Output of a DFT surrogate for real and hypothetical materials (not first-principles results).

With ML-r2SCAN meta-GGA, we obtain for NiIn$_2$SnP$_4$ (nickel indium tin phosphide) (No. 121) an estimated hydrostatic deformation potential of the lowest direct gap (dE/d ln V) of -2.0 eV.
Calculations on Ga$_2$GeO$_4$ (No. 74) with ML-r²SCAN+U yield an estimated hydrostatic deformation potential of the lowest direct gap (dE/d ln V) of -0.6 eV.
Calculations on RbC4O3SF9 (P-1) with ML-r²SCAN+rVV10 yield an estimated hydrostatic deformation potential of the lowest direct gap (dE/d ln V) of -0.5 eV.